# Machine-learning estimates for real and hypothetical materials

Crystal; Theory; Remark; Electron barrier from the first layer into the second [eV]
InAlN (25% In)/InAlN (12.5% In) heterostructure on a (10−10) Al₀.₅Ga₀.₅N substrate; ML-HSE06 + spin-orbit coupling; this method failed a lab check; 0.53
ZnMgSe (75% Zn)/AlAsSb (6.25% Sb) heterostructure on a (001) In₀.₃₇₅Al₀.₆₂₅As substrate; ML-HSE06 + spin-orbit coupling; this method failed a lab check; 0.12
AlAsSb (81.25% Sb)/AlAs heterostructure on a (001) AlSb substrate; ML-HSE06 + spin-orbit coupling; this method failed a lab check; -0.55
Zn0.1875Cd0.8125Se/Hg0.375Cd0.625S0.6875Te0.3125 on ZnTe(001); ML-HSE06 + spin-orbit coupling; this method failed a lab check; -0.37
CdSe/MgSeTe (50% Te) heterostructure on a (001) Zn₀.₁₂₅Cd₀.₈₇₅Te substrate; ML-HSE06 + spin-orbit coupling; this method failed a lab check; 1.37
Al₀.₄₃₇₅Ga₀.₅₆₂₅As₀.₅₆₂₅P₀.₄₃₇₅/In₀.₁₈₇₅Al₀.₇₅Ga₀.₀₆₂₅As heterostructure on a (110) GaAs substrate; ML-HSE06 + spin-orbit coupling; this method failed a lab check; -0.13
InAlN (18.75% In)/GaN heterostructure on a (0001) In₀.₁₈₇₅Al₀.₈₁₂₅N substrate; ML-HSE06 + spin-orbit coupling; this method failed a lab check; -0.34
CdSe/In₀.₀₆₂₅Al₀.₅Ga₀.₄₃₇₅Sb heterostructure on a (001) Al₀.₆₈₇₅Ga₀.₃₁₂₅Sb substrate; ML-HSE06 + spin-orbit coupling; this method failed a lab check; 1.11
InAlAs (31.25% In)/In₀.₄₃₇₅Al₀.₀₆₂₅Ga₀.₅As₀.₈₇₅Sb₀.₁₂₅ heterostructure on a (001) In₀.₅₆₂₅Al₀.₄₃₇₅P substrate; ML-HSE06 + spin-orbit coupling; this method failed a lab check; -0.60
GaAsSb (75% Sb)/InAlAs (43.75% In) heterostructure on a (001) InP substrate; ML-HSE06 + spin-orbit coupling; this method failed a lab check; -0.06
InAs/Zn₀.₆₈₇₅Mg₀.₃₁₂₅S₀.₈₁₂₅Te₀.₁₈₇₅ heterostructure on a (001) InP substrate; ML-HSE06 + spin-orbit coupling; this method failed a lab check; 0.98
AlGaP (68.75% Al)/Si₀.₂₁₈₇₅Ge₀.₇₁₈₇₅Sn₀.₀₆₂₅ heterostructure on a (001) AlP substrate; ML-HSE06 + spin-orbit coupling; this method failed a lab check; 0.02
MgZnO (25% Mg)/CdZnO (6.25% Cd) heterostructure on a (0001) Cd₀.₁₂₅Zn₀.₈₇₅O substrate; ML-HSE06 + spin-orbit coupling; this method failed a lab check; -0.50
In0.5Ga0.5P/InP on GaAs(001); ML-HSE06 + spin-orbit coupling; this method failed a lab check; -0.33
ZnCdSe (18.75% Zn)/InGaSb (37.5% In) heterostructure on a (110) InP substrate; ML-HSE06 + spin-orbit coupling; this method failed a lab check; 0.44
InGaP (50% In)/InGaP (43.75% In) heterostructure on a (110) Si₀.₈₇₅Ge₀.₁₂₅ substrate; ML-HSE06 + spin-orbit coupling; this method failed a lab check; 0.05
MgSeTe (81.25% Te)/ZnMgTe (31.25% Zn) heterostructure on a (001) GaSb substrate; ML-HSE06 + spin-orbit coupling; this method failed a lab check; 0.03
GaAs/In₀.₃₁₂₅Ga₀.₆₈₇₅P₀.₁₂₅Sb₀.₈₇₅ heterostructure on a (001) GaAs substrate; ML-HSE06 + spin-orbit coupling; this method failed a lab check; 0.01
In₀.₆₂₅Al₀.₀₆₂₅Ga₀.₃₁₂₅P/AlAsSb (43.75% Sb) heterostructure on a (001) GaAs substrate; ML-HSE06 + spin-orbit coupling; this method failed a lab check; -0.01
Al0.5625Ga0.4375As0.4375Sb0.5625/In0.8125Ga0.1875As0.5P0.5 on InP(110); ML-HSE06 + spin-orbit coupling; this method failed a lab check; -0.85
Ge/SiGe (40.625% Ge) heterostructure on a (001) In₀.₀₆₂₅Al₀.₉₃₇₅As substrate; ML-HSE06 + spin-orbit coupling; this method failed a lab check; -0.34
CdTe/Hg₀.₃₁₂₅Zn₀.₅₆₂₅Cd₀.₁₂₅Te heterostructure on a (001) Zn₀.₃₇₅Cd₀.₆₂₅Te substrate; ML-HSE06 + spin-orbit coupling; this method failed a lab check; -0.16
ZnS₀.₂₅Se₀.₂₅Te₀.₅/ZnCdSe (43.75% Zn) heterostructure on a (110) CdTe substrate; ML-HSE06 + spin-orbit coupling; this method failed a lab check; -0.38
HgCdS (50% Hg)/AlAsSb (43.75% Sb) heterostructure on a (001) Zn₀.₃₇₅Mg₀.₆₂₅Se substrate; ML-HSE06 + spin-orbit coupling; this method failed a lab check; 1.36